## NZP-type BaTi4(PO4)6
ML-r2SCAN results
formation energy: -2.88 eV/atom

## Ca2AgSbSe4 (space group No. 10)
ML-HSE06 results
predicted band gap: 1.03 eV

## a-As32S27Si20Sb11Se10
ML-r2SCAN+D3 results
remark: a learned potential made the glass
formation energy: -0.21 eV/atom

## K2NaAlP2 (space group No. 72)
ML-r2SCAN results
bulk modulus: 28.8 GPa

## TiO2(101) [I41/amd]/AgCd2GaS4(110) [Pmn21] heterojunction
ML-r2SCAN+rVV10 with HSE06 band edges results
valence offset (film less substrate): -2.18 eV

## Tb3ONSe2 (space group C2/m), In on Tb's site
ML-HSE06 results
remark: further charges may be stable; 4f levels left out
transition level above valence band (+1/0): 0.31 eV

## CaAg4MgS4 (space group Amm2)
ML-r2SCAN+rVV10 results
mean electron effective mass: 0.265 m_e

## CdSe(110) [F-43m]/ZnCN2(110) [I-42d] heterojunction
ML-r2SCAN+rVV10 with HSE06 band edges results
valence offset (film less substrate): 0.88 eV

## ordered TaAlSi0.5Ge0.5O6 (space group No. 102)
ML-HSE06 results
electronic permittivity: 3.98

## Bi6TeO12 (space group No. 148), N_O center, in the growth that favours it most
ML-r2SCAN+rVV10 with HSE06 band edges results
remark: further charges may be stable
formation energy with Fermi level in mid gap: 3.13 eV

## ordered Rb0.0625K0.1875Li0.75NbO2 (space group No. 164)
ML-r2SCAN results
hole mass: 1.28 m_e

## 9R-barium metasilicate, N_O center
ML-HSE06 results
remark: further charges may be stable
transition level above valence band (+1/0): 0.99 eV

## titanium(IV) oxysulfate (space group No. 62), N_S center
ML-r2SCAN with HSE06 band edges results
remark: further charges may be stable
transition level above valence band (0/-1): 2.06 eV

## Bi2InSe4Cl (space group No. 12)
ML-r2SCAN+rVV10 results
mean lattice thermal conductivity with one isotope of each element at 300 K by the Boltzmann equation in r2SCAN: 1.06 W/(m K)

## BaTi2O4 (space group No. 2)
ML-r2SCAN+U results
hole mass: 4.9 m_e

## Ni2PdSe6 (space group No. 61)
ML-r2SCAN results
shear modulus: 36.9 GPa

## Fe5Cu8 (space group I-43m), Cu migration by the vacancy mechanism, path: the easiest
ML-r2SCAN on a learned potential's paths results
migration barrier: 0.56 eV

## silver tantalate (space group No. 62), (102) slab, from the bulk band edges
ML-r2SCAN results
ionization energy: 6.32 eV

## Li8ZnSiHgAs (space group No. 119)
ML-r2SCAN results
formation energy: -0.42 eV/atom

## amorphous Mg56Ta24Si20 oxynitride with 23% N
ML-r2SCAN results
remark: a learned potential made the glass
formation energy: -2.47 eV/atom

## Cs2AuH5 (space group No. 107)
ML-HSE06 results
electronic permittivity: 2.97

## junction between In0.5Al0.1875Ga0.3125P and GaAs0.6875P0.3125, strained to In0.375Ga0.625As (001)
ML-HSE06+SOC results
remark: this method failed a lab check
electron barrier from the first layer into the second: -0.22 eV

## PtCuTeS2 (space group No. 36), neutral Vac_S center, S-rich
ML-r2SCAN results
formation energy: 1.33 eV

## Mg in Ag at 700 K
ML-r2SCAN results
free energy of segregation to grain boundaries: -0.13 eV

## Y2In4Si6O21 (space group No. 132), (110) slab
ML-r2SCAN results
surface energy: 1.28 J/m2

## rutile-type rhenium dioxide, oxygen vacancy diffusion, path: the easiest
ML-r2SCAN+U on a learned potential's paths results
migration barrier: 2.46 eV

## ZnP2 (space group I4122)
ML-r2SCAN results
formation energy: -0.22 eV/atom

## Li3BiO4 (space group No. 13)
ML-r2SCAN results
predicted band gap: 2.06 eV

## Cs2RbI3 (space group No. 164)
ML-r2SCAN+rVV10 results
mean electron effective mass: 0.37 m_e

## Bi2Sn2S5 (space group No. 164), (0001) slab
ML-r2SCAN+rVV10 results
ionization energy: 5.98 eV

## Zr2Hg7TeAs18Ru (space group P-3m1)
ML-r2SCAN+rVV10 results
shear modulus: 19.9 GPa

## Mg3Ga3Ge6Mo5O24 (space group No. 26)
ML-HSE06 results
predicted band gap: 2.03 eV